Properties predicted by machine learning for materials that may not exist.

| compound | symmetry | theory | plasma frequency [eV] |
|---|---|---|---|
| Hf3N | #71 | ML-r2SCAN meta-GGA | 3.58 |
| NiRu6V | #123 | ML-r2SCAN meta-GGA | 5.15 |
| GaLi6Rh5 | #71 | ML-r2SCAN meta-GGA | 5.56 |
| Ba3Ca4Ag4 | Immm | ML-r2SCAN meta-GGA | 2.48 |